Task: estimate the ML-HSE result for Cs4Pu3V4PO18 [C2/c].
Answer: estimated electronic band gap 2.4 eV

Q: What does ML-HSE give for AgLa5Te8 [I-4]?
A: The estimated electronic band gap is 1.5 eV.